crystalline Zr3ReN4 on amorphous ZrO2 with 7 O/nm² between them by ML-DFT-r2SCAN (remark: a learned potential made the glass; this method failed a lab check) → Φm,eff 4.4 eV
amorphous SiO2 with a crystalline Tc3Mg metal gate by ML-DFT-r2SCAN (remark: a learned potential made the glass; this method failed a lab check) → Φm,eff 3.8 eV
CrIr on amorphous SiO2 by ML-DFT-r2SCAN (remark: a learned potential made the glass; this method failed a lab check) → Φm,eff 4.5 eV
amorphous ZrO2 with an AgZr metal gate by ML-DFT-r2SCAN (remark: a learned potential made the glass; this method failed a lab check) → Φm,eff 3.7 eV
amorphous HfSiO4 with a Ga3Sn metal gate by ML-DFT-r2SCAN (remark: a learned potential made the glass; this method failed a lab check) → Φm,eff 4.3 eV
amorphous HfO2 with a CoNi metal gate by ML-DFT-r2SCAN (remark: a learned potential made the glass; this method failed a lab check) → Φm,eff 4.3 eV
amorphous ZrO2 with a Ti3Co metal gate by ML-DFT-r2SCAN (remark: a learned potential made the glass; this method failed a lab check) → Φm,eff 3.7 eV
TiPt on amorphous HfSiO4 by ML-DFT-r2SCAN (remark: a learned potential made the glass; this method failed a lab check) → Φm,eff 4.1 eV
amorphous HfO2 with a Mo3Ga metal gate by ML-DFT-r2SCAN (remark: a learned potential made the glass; this method failed a lab check) → Φm,eff 3.9 eV
amorphous ZrO2 with a Pd3Ti metal gate by ML-DFT-r2SCAN (remark: a learned potential made the glass; this method failed a lab check) → Φm,eff 4.3 eV
crystalline Si3AlN4 on amorphous Al2O3 with 4.5 O/nm² between them by ML-DFT-r2SCAN (remark: a learned potential made the glass; this method failed a lab check) → Φm,eff 4.3 eV
amorphous Al2O3 with a crystalline ZrAlN2 metal gate, with 7 interfacial O atoms per nm² by ML-DFT-r2SCAN (remark: a learned potential made the glass; this method failed a lab check) → Φm,eff 5.3 eV
amorphous ZrO2 with a crystalline MoTc metal gate, with 2 interfacial O atoms per nm² by ML-DFT-r2SCAN (remark: a learned potential made the glass; this method failed a lab check) → Φm,eff 4.2 eV
amorphous HfO2 with a Pd3Pt metal gate by ML-DFT-r2SCAN (remark: a learned potential made the glass; this method failed a lab check) → Φm,eff 4.9 eV
amorphous SiO2 with an Al3Ru metal gate by ML-DFT-r2SCAN (remark: a learned potential made the glass; this method failed a lab check) → Φm,eff 3.9 eV
amorphous ZrO2 with a Ca3Pd metal gate, with 2 interfacial O atoms per nm² by ML-DFT-r2SCAN (remark: a learned potential made the glass; this method failed a lab check) → Φm,eff 3.5 eV
amorphous Al2O3 with a ZnY metal gate by ML-DFT-r2SCAN (remark: a learned potential made the glass; this method failed a lab check) → Φm,eff 3.4 eV
Ba3Hf on amorphous HfO2 with 7 O/nm² between them by ML-DFT-r2SCAN (remark: a learned potential made the glass; this method failed a lab check) → Φm,eff 3.3 eV
amorphous Al2O3 with a Ti3Cu metal gate by ML-DFT-r2SCAN (remark: a learned potential made the glass; this method failed a lab check) → Φm,eff 3.8 eV
largely disordered RhSr on amorphous Al2O3 by ML-DFT-r2SCAN (remark: a learned potential made the glass; this method failed a lab check) → Φm,eff 3.3 eV
amorphous HfO2 with a largely disordered CdTc metal gate by ML-DFT-r2SCAN (remark: a learned potential made the glass; this method failed a lab check) → Φm,eff 3.9 eV
amorphous HfSiO4 with a Pb3Pt metal gate by ML-DFT-r2SCAN (remark: a learned potential made the glass; this method failed a lab check) → Φm,eff 4.2 eV
amorphous ZrO2 with a crystalline Ti3Mo metal gate by ML-DFT-r2SCAN (remark: a learned potential made the glass; this method failed a lab check) → Φm,eff 3.6 eV
amorphous HfO2 with a crystalline MoTa metal gate, with 7 interfacial O atoms per nm² by ML-DFT-r2SCAN (remark: a learned potential made the glass; this method failed a lab check) → Φm,eff 4.2 eV